Rough figures, taken from calculations and perturbed at random

Within approximate HSE06, Y at a site normally held by Al immediately neighbouring one Si atom in place of a host Al atom in sapphire (Al2O3) is found to have a binding energy (positive if they attract) (between neutral defects) of 0.51 eV.